Compound	Symmetry	System	Functional	Remark	Result
nickel(111)–zinc tungstate (010) (wolframite type) interface	-	-	ML-r2SCAN+rVV10 with HSE06 band edges	-	n-type barrier height 0.6 eV
CaFeGaMg$_4$O$_{14}$Sc$_4$	P4$_1$22	-	ML-r2SCAN+rVV10	-	shear modulus 84 GPa
film of YAg(110) [Pm$\bar{3}$m] on copper(I) chloride (110) [F$\bar{4}$3m]	-	-	ML-r2SCAN+rVV10 with HSE06 band edges	this method failed a lab check	n-type barrier height 0.8 eV
Al3In3Te2Se2	Pmma	(012) surface	ML-r2SCAN+rVV10	-	surface formation energy 0.4 J/m2
monolayer PdSe2 on Ir(111)	-	-	ML-r2SCAN+rVV10 with HSE06 band edges	this method failed a lab check	n-type barrier height 1.1 eV
MnAuCl6	C2/c	-	ML-r2SCAN+U	-	m$_h$* 5 m0
AgLa$_8$	I4/mmm	-	ML-r2SCAN	-	predicted bandgap 0.0 eV
O$_4$OsSn	P2$_1$/c	neutral V$_\text{O}$, μ_O at the O-rich limit	ML-r2SCAN	-	formation energy E$_f$ 4.0 eV